Learned estimates of DFT results for possibly hypothetical materials (not first-principles results).

When monoclinic ordered NaAlSe$_{0.5}$S$_{1.5}$ (C2) is calculated with ML-r²SCAN+SOC, the conduction spin splitting is 0.0 meV. We ran ML-r²SCAN+SOC on Te19H14N2O4 (P-1) and found that its conduction spin splitting is 0.0 meV.